Approximate values from a learned model for known or invented materials (not first-principles results).

When Ba incorporated on the Rb sublattice in rhombohedral DyRbS$_2$ [R$\bar{3}$m, rhombohedral] (optimal growth conditions for forming the defect) is calculated with ML-r2SCAN+rVV10 with HSE06 band edges (remark: further charges may be stable), the defect formation energy at mid-gap is -0.88 eV.
We ran ML-r2SCAN with HSE06 band edges on Yb on Ba's site in BaMg5As4 [P-3m1] (in the growth that favours it most) (remark: further charges may be stable) and found that its defect formation energy at mid-gap is 0.13 eV.
When a Zn interstitial in olivine-type TmNaGeO$_4$ is calculated with an ML model of the study of a defect (r2SCAN, against HSE06's band edges) (remark: further charges may be stable), the defect formation energy for a midgap Fermi level, minimized over the allowed atomic chemical potentials is 1.21 eV.
We ran ML-r2SCAN with HSE06 band edges on a Hg-on-Sb antisite in orthorhombic HgSbS$_2$Cl [Pnma, orthorhombic] (optimal growth conditions for forming the defect) (remark: further charges may be stable) and found that its defect formation energy at mid-gap is 0.48 eV.
When a Ba vacancy in triclinic Zn$_5$Ba$_2$As$_4$SeO$_{19}$ [P$\bar{1}$, triclinic] (optimal growth conditions for forming the defect) is calculated with ML-r2SCAN with HSE06 band edges (remark: further charges may be stable), the defect formation energy at mid-gap is 1.89 eV.
When interstitial H in Ag2Ga2SeS3 [C2] (in the growth that favours it most) is calculated with ML-r2SCAN with HSE06 band edges (remark: further charges may be stable), the defect formation energy at mid-gap is 1.36 eV.
When As incorporated on the O sublattice in hexagonal CdVO$_3$ [P6$_3$/mmc, hexagonal] (optimal growth conditions for forming the defect) is calculated with ML-r2SCAN with HSE06 band edges (remark: further charges may be stable), the defect formation energy at mid-gap is 3.62 eV.
When a S vacancy in trigonal AlAuS$_2$ [P3m1, trigonal] (optimal growth conditions for forming the defect) is calculated with ML-r2SCAN+rVV10 with HSE06 band edges (remark: further charges may be stable), the defect formation energy at mid-gap is 1.72 eV.
We ran ML-r2SCAN with HSE06 band edges on a B vacancy in tetragonal BAsO$_4$ [I$\bar{4}$, tetragonal] (optimal growth conditions for forming the defect) (remark: further charges may be stable) and found that its defect formation energy at mid-gap is 5.49 eV.
When interstitial Sr in BaSr2O3 [Immm] (in the growth that favours it most) is calculated with ML-r2SCAN with HSE06 band edges (remark: further charges may be stable), the defect formation energy at mid-gap is 2.93 eV.
When a H interstitial in orthorhombic La$_4$C$_3$ [Pmma, orthorhombic] (optimal growth conditions for forming the defect) is calculated with ML-r2SCAN with HSE06 band edges (remark: further charges may be stable), the defect formation energy at mid-gap is -0.10 eV.
We ran an ML model of the study of a defect (r2SCAN, against HSE06's band edges) on Cl incorporated on the O sublattice in trigonal WAlBiO$_6$ [P3, trigonal] (remark: further charges may be stable) and found that its defect formation energy for a midgap Fermi level, minimized over the allowed atomic chemical potentials is 1.28 eV.
When an Y-on-Te antisite in orthorhombic YLaTeO$_6$ [P2$_1$2$_1$2$_1$, orthorhombic] (optimal growth conditions for forming the defect) is calculated with ML-r2SCAN with HSE06 band edges (remark: further charges may be stable), the defect formation energy at mid-gap is 3.07 eV.
When Li incorporated on the Zn sublattice in orthorhombic SnZnN$_2$ [Pna2$_1$, orthorhombic] is calculated with an ML model of the study of a defect (r2SCAN, against HSE06's band edges, with one trapped carrier's self-interaction removed) (remark: further charges may be stable), the defect formation energy for a midgap Fermi level, minimized over the allowed atomic chemical potentials is 1.71 eV.
When a Pt interstitial in orthorhombic GaZn$_2$O$_2$N [Cmc2$_1$, orthorhombic] is calculated with an ML model of the study of a defect (r2SCAN, against HSE06's band edges) (remark: further charges may be stable), the defect formation energy for a midgap Fermi level, minimized over the allowed atomic chemical potentials is 5.75 eV.
We ran an ML model of the study of a defect (r2SCAN, against HSE06's band edges, with one trapped carrier's self-interaction removed) on Rh on Ti's site in Sr3Ti2O7 [I4/mmm] (remark: further charges may be stable) and found that its defect formation energy for a midgap Fermi level, minimized over the allowed atomic chemical potentials is -0.14 eV.
We ran ML-r2SCAN with HSE06 band edges on F incorporated on the S sublattice in monoclinic GaCdCuS$_3$ [Cm, monoclinic] (optimal growth conditions for forming the defect) (remark: further charges may be stable) and found that its defect formation energy at mid-gap is 1.06 eV.
We ran ML-r2SCAN+rVV10 with HSE06 band edges on K incorporated on the Te sublattice in orthorhombic VCs$_3$Te$_3$S [Cmm2, orthorhombic] (optimal growth conditions for forming the defect) (remark: further charges may be stable) and found that its defect formation energy at mid-gap is 1.68 eV.
We ran ML-r2SCAN with HSE06 band edges on Nb incorporated on the Hf sublattice in orthorhombic Hf$_2$Al$_2$Ca$_2$O$_9$ [Pbcn, orthorhombic] (optimal growth conditions for forming the defect) (remark: further charges may be stable) and found that its defect formation energy at mid-gap is 0.52 eV.
We ran ML-r2SCAN with HSE06 band edges on a H interstitial in orthorhombic CdAg$_2$SiS$_4$ [Pmn2$_1$, orthorhombic] (optimal growth conditions for forming the defect) (remark: further charges may be stable) and found that its defect formation energy at mid-gap is 1.52 eV.
When Ge incorporated on the In sublattice in tetragonal InAgSe$_2$ [I$\bar{4}$2d, tetragonal] (optimal growth conditions for forming the defect) is calculated with ML-r2SCAN+rVV10 with HSE06 band edges (remark: further charges may be stable), the defect formation energy at mid-gap is 0.26 eV.
When N incorporated on the P sublattice in orthorhombic Cu$_3$PSe$_2$S$_2$ [Pmn2$_1$, orthorhombic] is calculated with an ML model of the study of a defect (r2SCAN, against HSE06's band edges) (remark: further charges may be stable), the defect formation energy for a midgap Fermi level, minimized over the allowed atomic chemical potentials is 2.83 eV.
We ran ML-r2SCAN with HSE06 band edges on Gd incorporated on the Zn sublattice in cubic ordered Mg$_{0.25}$Zn$_{0.75}$S [P$\bar{4}$3m, cubic] (optimal growth conditions for forming the defect) (remark: further charges may be stable) and found that its defect formation energy at mid-gap is 0.86 eV.
We ran an ML model of the study of a defect (r2SCAN, against HSE06's band edges) on a Cu interstitial in zircon (ZrSiO$_4$) (remark: further charges may be stable) and found that its defect formation energy for a midgap Fermi level, minimized over the allowed atomic chemical potentials is 3.27 eV.